Estimates for ideal, clean interfaces

Q: What does ML-predicted r2SCAN+rVV10 give for β-Co(110) grown on tetragonal Nb5Si3(110)?
A: The W_sep is 4.3 J/m².

Q: What does ML-predicted r2SCAN+rVV10 give for cubic ScPtSb(110) grown on orthorhombic Sr2Nb2O7(010)?
A: The W_sep is 0.8 J/m².

Q: What does ML-predicted r2SCAN+rVV10 give for P6/mmm YCu5(10-10) on R-3m RbSmSe2(10-11) (remark: this method failed a lab check: work of separation)?
A: The W_sep is 1 J/m².

Q: What does ML-predicted r2SCAN+rVV10 give for Pm-3m ScPt(110) on Fm-3m NaBr(110) (remark: this method failed a lab check: work of separation)?
A: The W_sep is 0.7 J/m².

Task: estimate the ML-predicted r2SCAN+rVV10 result for cubic TiRu(110) grown on hexagonal MoTe2(0001) (remark: this method failed a lab check: work of separation).
Answer: W_sep 1.7 J/m²

Q: What does ML-predicted r2SCAN+rVV10 give for Fd-3m HfMo2(110) on C2/c SnNb2O6(100) (remark: this method failed a lab check: work of separation)?
A: The W_sep is 2 J/m².

Task: estimate the ML-predicted r2SCAN+rVV10 result for trigonal Sb2Te(0001) grown on cubic BeSe(111)A (remark: this method failed a lab check: work of separation).
Answer: W_sep 0.3 J/m²

Task: estimate the ML-predicted r2SCAN+rVV10 result for P63/mmc Ti2GaC(0001) on P6/mmm HfB2(10-11).
Answer: W_sep 4.2 J/m²

Q: What does ML-predicted r2SCAN+rVV10 give for Fd-3m HfMo2(111) on P6/mmm ThIr5(0001)?
A: The W_sep is 7.4 J/m².

Q: What does ML-predicted r2SCAN+rVV10 give for orthorhombic Pt3Ge2(100) grown on L12 TmIn3(100)?
A: The W_sep is 3.1 J/m².

Q: What does ML-predicted r2SCAN+rVV10 give for zircon-type ThSiO4(110) grown on scheelite ZrGeO4(001)?
A: The W_sep is 1.5 J/m².

Q: What does ML-predicted r2SCAN+rVV10 give for cubic InSb(100) grown on tetragonal NiF2(100)?
A: The W_sep is 0.5 J/m².

Task: estimate the ML-predicted r2SCAN+rVV10 result for cubic BAs(100) grown on NaCl-type LuN(100).
Answer: W_sep 2.6 J/m²

Q: What does ML-predicted r2SCAN+rVV10 give for face-centered cubic Pt(111) grown on monoclinic Y2SiO5(11-1) (remark: this method failed a lab check: work of separation)?
A: The W_sep is 1.2 J/m².

Q: What does ML-predicted r2SCAN+rVV10 give for face-centered cubic Au(111) grown on tetragonal Ta2B(101)?
A: The W_sep is 3.6 J/m².

Q: What does ML-predicted r2SCAN+rVV10 give for α-Ti3SiC2(10-12) grown on cubic BP(110) (remark: this method failed a lab check: work of separation)?
A: The W_sep is 2.6 J/m².

Q: What does ML-predicted r2SCAN+rVV10 give for the CuAu(101)/zinc blende-structured BN(110) interface (remark: this method failed its lab check)?
A: The W_sep is 1 J/m².

Q: What does ML-predicted r2SCAN+rVV10 give for antifluorite Rh2P(111) grown on cubic KZnF3(100) (remark: this method failed a lab check: work of separation)?
A: The W_sep is 0.8 J/m².

Task: estimate the ML-predicted r2SCAN+rVV10 result for the Ce(111)/WO3(010) interface (remark: this method failed a lab check: a work of adhesion's change between two substrates).
Answer: W_sep 3.1 J/m²

Task: estimate the ML-predicted r2SCAN+rVV10 result for orthorhombic Pd2B(101) grown on orthorhombic LaFeO3(100) (remark: this method failed a lab check: work of separation).
Answer: W_sep 1.1 J/m²

Q: What does ML-predicted r2SCAN+rVV10 give for orthorhombic ScGe(111) grown on hexagonal CdS(10-10) (remark: this method failed a lab check: work of separation)?
A: The W_sep is 0.9 J/m².

Q: What does ML-predicted r2SCAN+rVV10 give for trigonal CaMg2Sb2(0001) grown on cubic GeTe(111)?
A: The W_sep is 0.5 J/m².

Q: What does ML-predicted r2SCAN+rVV10 give for cubic NiAl(110) grown on tetragonal TaRu(111)?
A: The W_sep is 4.2 J/m².

Q: What does ML-predicted r2SCAN+rVV10 give for monoclinic VS4(11-1) grown on tetragonal BaTiO3(210)?
A: The W_sep is 0.5 J/m².